Properties predicted by machine learning for possibly hypothetical materials (not calculations).

ML-r²SCAN run on TaIr on Ge(111) finished: specific interfacial energy = 0.99 J/m²
ML-r²SCAN run on K18Ca6In3P13(112) surface (space group P1) finished: VBM depth below vacuum = 2.19 eV
ML-r²SCAN run on Mn3Sn2(111) surface (space group Pnma) finished: electron work function = 4.24 eV
ML-r²SCAN+rVV10 with HSE06 band edges run on K3Sb(0001) (P63/mmc) deposited on GaP(110) (F-43m), coincidence cell 2 finished: valence-band edge of K3Sb above that of GaP = 1.40 eV
ML-r²SCAN run on Zn5Cd3Sb3Au2F9(111) surface (space group P21/m) finished: electron work function = 4.42 eV
ML-r²SCAN run on amorphous SiO2/HfO2 stack with an oxide layer whose cations are 50% molybdenum and 50% promethium (remark: a learned potential made the glass; this method failed a lab check; the HfO2 is largely crystalline) finished: threshold-voltage change (ΔV_TH) = -0.354 V
ML-r²SCAN run on Mn3Zn3Co4Pd2(102) surface (space group P-4m2) finished: specific surface energy = 1.91 J/m²
ML-r²SCAN run on Ni2PtGe3(001) surface (space group Pnma) finished: specific surface energy = 1.39 J/m²
ML-r²SCAN+rVV10 run on SiO2(001) (P41212) covered by CuAl(001) (C2/m), coincidence cell 4 (remark: this method failed a lab check) finished: W_sep = 2.00 J/m²
ML-r²SCAN run on AuP4 (space group Ccce) finished: estimated bandgap = 0.00 eV
ML-r²SCAN run on As2TeSe2 (space group R-3m) finished: K_0 = 29.7 GPa
ML-r²SCAN run on Ca2InGa (space group P21/m) finished: E_f = -0.53 eV per atom